# Properties predicted by machine learning for known or invented materials

ML-r²SCAN with HSE06 band edges gives Zr3Cu4Si2 on H-terminated diamond(001) (remark: this method failed a lab check) a Schottky barrier to the conduction band of 4.80 eV.
ML-r²SCAN with HSE06 band edges predicts that the HfGa3–AlSb(001) interface (remark: this method failed a lab check) has a Schottky barrier to the conduction band of 0.95 eV.
ML-r²SCAN with HSE06 band edges predicts that the ScPd3–Si(100) interface, with Pd segregation (remark: this method failed a lab check) has a Schottky barrier to the conduction band of 0.55 eV.
ML-r²SCAN with HSE06 band edges gives the WB–CdSe(000-1) interface (remark: this method failed a lab check) a Schottky barrier to the conduction band of 0.09 eV.
ML-r²SCAN with HSE06 band edges predicts that the ScNiSi–ZnO(0001) interface (remark: this method failed a lab check) has a Schottky barrier to the conduction band of -0.70 eV.
ML-r²SCAN with HSE06 band edges gives the LaPb3–ZnO(0001) interface (remark: this method failed a lab check) a Schottky barrier to the conduction band of -0.49 eV.
ML-r²SCAN with HSE06 band edges gives the ZrNi–InAs(100) interface (remark: this method failed a lab check) a Schottky barrier to the conduction band of -0.45 eV.
ML-r²SCAN with HSE06 band edges gives the ZrOs–Si(110) interface (remark: this method failed a lab check) a Schottky barrier to the conduction band of 0.31 eV.
ML-r²SCAN with HSE06 band edges gives the Hf4CuSi4–Si(100) interface, with F segregation (remark: this method failed a lab check) a Schottky barrier to the conduction band of 0.33 eV.
ML-r²SCAN with HSE06 band edges predicts that the Pd2Ge–H-terminated diamond(110) interface (remark: this method failed a lab check) has a Schottky barrier to the conduction band of 4.91 eV.
ML-r²SCAN with HSE06 band edges predicts that the Ta2B–6H-SiC(000-1) interface (remark: this method failed a lab check) has a Schottky barrier to the conduction band of 1.06 eV.
ML-r²SCAN with HSE06 band edges gives the MgCu2–AlGaAs2(110) interface (remark: this method failed a lab check) a Schottky barrier to the conduction band of 0.86 eV.
ML-r²SCAN with HSE06 band edges predicts that the WNi4–Si(110) interface (remark: this method failed a lab check) has a Schottky barrier to the conduction band of 0.56 eV.
ML-r²SCAN with HSE06 band edges predicts that the Nb3Au–N-terminated diamond(100) interface (remark: this method failed a lab check) has a Schottky barrier to the conduction band of 3.41 eV.
ML-r²SCAN with HSE06 band edges predicts that the Ta5Si3–AlN(10-10) interface (remark: this method failed a lab check) has a Schottky barrier to the conduction band of 2.50 eV.
ML-r²SCAN with HSE06 band edges predicts that ZrAg on diamond(111) (remark: this method failed a lab check) has a Schottky barrier to the conduction band of 4.06 eV.